{"formula": "hexagonal Nb₂GaC (0001) on an orthorhombic SrCO₃ (100) substrate", "xc": "ML-r2SCAN+rVV10 with HSE06 band edges", "remark": "this method failed a lab check", "electron barrier height [eV]": 2.0}